Machine-learning estimates, not calculations

Compound  Space group  System  Functional  Remark  Result
α-Al2O3  -  extra C atom between lattice sites and the F-on-O substitution on neighbouring sites  ML-HSE06  shallow levels aren't counted  location of ε(+2/+1) above the valence band edge 3.38 eV
ZnS  -  As_i in charge state +3, zinc-blende  surrogate r2SCAN  -  activation energy for migration 1.34 eV
wurtzite ZnO  -  nearest-neighbour pair of the Be_i defect and Zr at a site normally held by Zn  ML-predicted HSE06  -  neutral-state association energy -0.76 eV
ZB GaAs  -  Zr on Ga's site next to interstitial Li  estimated HSE06  shallow levels aren't counted  energy of the +2/0 transition below the conduction band bottom 0.14 eV
wurtzite GaN  -  complex of Fe replacing a Ga atom and Mn replacing a Ga atom  ML-predicted HSE06  shallow levels aren't counted  +2/+1 charge-state transition energy above the VBM 0.22 eV
cubic GaP  -  first-neighbour pair formed by the Ga vacancy and a vacancy left by a missing Ga atom  estimated HSE06  -  binding energy evaluated at mid-gap 0.13 eV
4H-SiC  -  nearest-neighbor pair of sulfur at a carbon site and chlorine replacing a carbon atom  surrogate HSE06  -  binding energy (positive if they attract) (Cl_C(+2) + S_C(+2) → Cl_C–S_C(+4)) -1.61 eV
β-Ga2O3  -  first-neighbour pair formed by the As-on-O substitution and Mg occupying one Ga site  estimated HSE06  -  fixed-charge binding energy (q = +2) 1.58 eV
HfO2  P21/c  As_O with a neighbouring V_O with charge -1, monoclinic  estimated r2SCAN  -  activation energy for migration 3.43 eV
bixbyite In2O3  -  As_O-Ni_i pair  ML-estimated HSE06  shallow levels aren't counted  transition level below conduction band (+3/+1) 1.42 eV
diamond cubic Si  -  nearest-neighbor pair of a Be atom at an interstitial site and Mn in place of one Si atom  ML-estimated HSE06  -  binding energy (attraction positive) for Mn_Si(0) + Be_i(+1) → Mn_Si–Be_i(+1) 1.27 eV
bulk 2H-MoS2  -  Br_S-F_S complex  ML-estimated HSE06  -  binding energy (attraction positive) for Br_S(+1) + F_S(+1) → Br_S–F_S(+2) -0.25 eV